# Machine-learning estimates for possibly hypothetical materials (not simulated directly)

## SrYF₅ (C2/c), oxygen substituting for fluorine, in the growth environment that most promotes this defect
ML-r2SCAN with HSE06 band edges results
remark: further charges may be stable
formation energy at the VBM for charge state -1: 5.7 eV

## Ba₂Ta₃AlO₁₂ (C2/m)
ML-r2SCAN+U shifted to the HSE06 gap results
α_dir(589 nm): 0 per μm